Compound; Symmetry; Theory; Predicted energy band gap [eV]
MoNbLiB6; P-6m2; ML-HSE06; 0.0
Li2Cd5H3Se5Br5; Pmn21; ML-HSE06; 2.6